{"compound": "Pt7YB2", "space_group": "P-6c2, no. 188", "method": "ML-r2SCAN", "S-wave velocity VS [km/s]": 1.81}
{"compound": "PtPdCaGe2", "space_group": "I-4m2, no. 119", "method": "ML-r2SCAN", "S-wave velocity VS [km/s]": 1.77}